Machine-learning estimates, not calculations

According to surrogate HSE06, a chromium–carbon defect pair (Cr<sub>i</sub>–C<sub>Si</sub>) in β-SiC (remark: shallow levels aren't counted) has a transition level ε(1+/0) measured from the VBM of 2 eV.